Estimates, from a fitted model

Each compound, then its ML-estimated band-gap energy [electronvolts]
CdYbSbTe, 0.76
CoSb2O3F2 (P31m), 2.94
Mg3Co2O6, 2.07
IrAs0.25Cr0.75S, 0.66
AgAsPbSe0.1S2.9, 1.78
Cs3La3Zn3Bi4Se15, 1.52
Rb2PbI4.88Br1.12, 1.74
Rh2Si2O0.35S6.65, 1.58
SrMnH3N3, 1.76
Cu0.03Tl0.07HfS2, 1.70
Ba6Ag4.1Sn2.9S16, 2.19
Ba0.15Pb0.85Cl2, 4.35
GeW0.4V3.6S8, 0.29
Ca2Sn0.7Ge0.3 (Fm-3m), 0.76
AsPbSe3, 1.19
Li0.15Cs0.85P2H5O6, 7.84
Na2Nd6V7Ni3O28, 1.85
Rb2NaFeI6, 1.76
Cu5.7Co0.3Ge6O24H12 (R-3), 3.61
BeBr3, 4.06
Ba0.85Sr0.15TeSe2, 1.33
Sr5HgSe6 (C2/m), 2.54
AsO8RbS2, 5.39
ZrS1.9Se0.1, 1.70